{"compound": "LaSiF₇", "space_group": "P2₁", "method": "ML-r²SCAN", "estimated smallest direct gap including spin–orbit coupling (SOC) [eV]": 7.1}
{"compound": "NaIn₂ReI₆", "space_group": "Ama2", "method": "ML-r2SCAN+U shifted to the HSE06 gap", "Abbe number": 6.1}
{"compound": "Ta₅OsIn₄", "space_group": "P4/mmm", "method": "ML-r²SCAN", "lateral contraction ratio ν": 0.30}
{"compound": "Zn(0001) on Mg-ended KMgF3(001) (cubic perovskite structure)", "method": "ML-r2SCAN+rVV10", "remark": "this method failed a lab check", "work of adhesion (limited to the metal's work of cohesion) [J m-2]": 0.36}
{"compound": "KNiPaSe3", "space_group": "Cmcm", "method": "ML-r2SCAN+SOC", "spin splitting of the conduction band [meV]": 0}
{"compound": "In0.9375Al0.0625As0.875Sb0.125/In0.0625Ga0.9375As0.0625Sb0.9375 on GaSb(001)", "method": "ML-HSE06+SOC", "estimated band gap of the second layer [eV]": 0.45}
{"compound": "ordered Nb₂Ga₀.₅Al₀.₅", "space_group": "P4/mcc", "method": "ML-r²SCAN", "ρλ [×10⁻¹⁶ Ω m²]": 15}
{"compound": "Ba₃Te₂O₉", "space_group": "P6₃/mmc", "system": "point defect La_Ba, in the growth that favours it most", "method": "ML-r2SCAN with HSE06 band edges", "remark": "further charges may be stable", "E_form at the VBM (q = +1) [eV]": -1.9}